LiBeAs (P4/nmm), (001) surface / ML-r²SCAN / E_vac − E_VBM 3.18 eV
NpTa3Al4O16 (C222), (011) surface / ML-r²SCAN / E_vac − E_VBM 6.67 eV
MgNb₂O₄ (010) surface (No. 57) / ML-r2SCAN+rVV10 / E_vac − E_VBM 2.78 eV
SbOF (101) surface (No. 19) / ML-r2SCAN+rVV10 / E_vac − E_VBM 6.10 eV
K₃VO₄ (101) surface (No. 2) / ML-r²SCAN / E_vac − E_VBM 4.55 eV
KScZn2In5AgS12 (P-1), (21-4) surface / ML-r²SCAN / E_vac − E_VBM 5.56 eV
Na₂BiInTe₄ (101̄7) surface (No. 166) / ML-r²SCAN / E_vac − E_VBM 4.90 eV
AlO(OH) (Pmn21), (010) surface / ML-r2SCAN+rVV10 / E_vac − E_VBM 5.41 eV
ordered Cs₀.₅Li₀.₅Au (211) surface (No. 122) / ML-r²SCAN / E_vac − E_VBM 3.12 eV
InCrSe₃ (010) surface (No. 36) / ML-r2SCAN+rVV10 / E_vac − E_VBM 5.80 eV
In₃₂O₄₇Se (001) surface (No. 5) / ML-r²SCAN / E_vac − E_VBM 6.26 eV
C₁₂H₈F₃N₃O (010) surface (No. 2) / ML-r2SCAN+rVV10 / E_vac − E_VBM 5.62 eV